Estimates for ideal, clean interfaces

ML-r2SCAN+rVV10 gives a film of YP(100) (Fm-3m) on Co(10-10) (P63/mmc) an interface separation energy of 2.61 J/m^2.
ML-r2SCAN+rVV10 predicts that Pnma FeB(210) on Pnma SrSnO3(101) (remark: this method failed a lab check: work of separation) has an interface separation energy of 1.8 J/m^2.
ML-r2SCAN+rVV10 gives a film of V2AlC(0001) (P63/mmc) on ZrSi2(001) (Cmcm) an interface separation energy of 4.27 J/m^2.
ML-r2SCAN+rVV10 gives a film of LaPt2(111) (Fd-3m) on AlGaAs2(100) (P-4m2) [zincblende (110)] (remark: this method failed a lab check: work of separation) an interface separation energy of 1.89 J/m^2.
ML-r2SCAN+rVV10 gives a film of Rb2SnCl6(111) (Fm-3m) on Pd3P2S8(0001) (P-3m1) an interface separation energy of 0.12 J/m^2.
ML-r2SCAN+rVV10 gives a film of TaO2(110) (P42/mnm) on Au(100) (Fm-3m) an interface separation energy of 1.41 J/m^2.
ML-r2SCAN+rVV10 predicts that a film of Cu3Al(100) (Pmmn) on Ni3C(01-12) (R-3c) has an interface separation energy of 4 J/m^2.
ML-r2SCAN+rVV10 gives scheelite-type PbWO4(001) with a Cr(110) overlayer (remark: this method failed a lab check: a work of adhesion's change between two substrates) a work of interfacial separation per unit area of 1.73 J/m^2.
ML-r2SCAN+rVV10 predicts that Sc-terminated aluminium diboride-type ScB2(0001) with a Pd(001) overlayer (remark: this method has passed no lab check, and failed one on pairs that react) has a work of interfacial separation per unit area of 5.24 J/m^2.
ML-r2SCAN+rVV10 gives a film of Mo2GaC(10-10) (P63/mmc) on Ta2Si(211) (I4/mcm) an interface separation energy of 2.98 J/m^2.
ML-r2SCAN+rVV10 gives a film of AgScO2(0001) (R-3m) on RbSmS2(0001) (R-3m) an interface separation energy of 1.13 J/m^2.
ML-r2SCAN+rVV10 predicts that Im-3m W(111) on Pm-3m YbIn(111) has an interface separation energy of 3.02 J/m^2.
ML-r2SCAN+rVV10 predicts that Cmcm YSi(010) on Cmcm Pd3Te2(021) has an interface separation energy of 2.74 J/m^2.
ML-r2SCAN+rVV10 gives P-6m2 TaN(11-20) on Pnnm RuP2(010) (remark: this method failed a lab check: work of separation) an interface separation energy of 3.69 J/m^2.
ML-r2SCAN+rVV10 gives a film of CdAs2(100) (I4122) on SnSe(100) (Pnma) an interface separation energy of 0.59 J/m^2.
ML-r2SCAN+rVV10 predicts that a film of MgPd(100) (Pm-3m) on YZn(100) (Pm-3m) has an interface separation energy of 3.61 J/m^2.
ML-r2SCAN+rVV10 gives a film of ScRh3(111) (Pm-3m) on KI(110) (Fm-3m) (remark: this method failed a lab check: work of separation) an interface separation energy of 0.75 J/m^2.
ML-r2SCAN+rVV10 predicts that a film of TaAs2(20-1) (C2/m) on Au(111) (Fm-3m) has an interface separation energy of 1.83 J/m^2.
ML-r2SCAN+rVV10 predicts that a film of ThNiSn(110) (F-43m) on BaS3(001) (P-421m) has an interface separation energy of 2.43 J/m^2.
ML-r2SCAN+rVV10 predicts that a film of Ta(110) (Im-3m) on Ti3Al(10-10) (P63/mmc) has an interface separation energy of 4.28 J/m^2.
ML-r2SCAN+rVV10 predicts that a film of LaPt2(100) (Fd-3m) on TiIr3(100) (Pm-3m) has an interface separation energy of 4.15 J/m^2.
ML-r2SCAN+rVV10 gives a film of HgIn(10-14) (R-3m) on Cr5B3(112) (I4/mcm) an interface separation energy of 2.7 J/m^2.
ML-r2SCAN+rVV10 gives a film of NbN(100) (Fm-3m) on SmSI(0001) (R-3m) (remark: this method failed a lab check: work of separation) an interface separation energy of 0.53 J/m^2.
ML-r2SCAN+rVV10 predicts that a film of LaRh2(100) (Fd-3m) on Ti2AlN(0001) (P63/mmc) has an interface separation energy of 4.05 J/m^2.
ML-r2SCAN+rVV10 gives a film of NiAl(111) (Pm-3m) on Ta(110) (Im-3m) an interface separation energy of 4.31 J/m^2.
ML-r2SCAN+rVV10 predicts that a film of LaSn3(111) (Pm-3m) on CeO2(111) (Fm-3m) (remark: this method failed a lab check: work of separation) has an interface separation energy of 1.17 J/m^2.
ML-r2SCAN+rVV10 predicts that In2O3(11−20) (corundum type) with a Mg(0001) overlayer (remark: this method failed a lab check: a work of adhesion's change between two substrates) has a work of interfacial separation per unit area of 2.15 J/m^2.
ML-r2SCAN+rVV10 predicts that a film of BeSe(110) (F-43m) on Ag2GeO3(011) (P212121) has an interface separation energy of 0.72 J/m^2.
ML-r2SCAN+rVV10 gives I41/amd WB(001) on F-43m InAs(110) (remark: this method failed a lab check: work of separation) an interface separation energy of 1.54 J/m^2.
ML-r2SCAN+rVV10 gives CoAl(110) on CaMoO4(001) (scheelite structure) (remark: this method failed a lab check: a work of adhesion's change between two substrates) a work of interfacial separation per unit area of 1.06 J/m^2.
ML-r2SCAN+rVV10 gives Pm-3m YZn(111) on Fm-3m NdSb(100) an interface separation energy of 1.63 J/m^2.
ML-r2SCAN+rVV10 predicts that Nb(110) on Li2O(110) (antifluorite structure) (remark: this method failed a lab check: a work of adhesion's change between two substrates) has a work of interfacial separation per unit area of 1.71 J/m^2.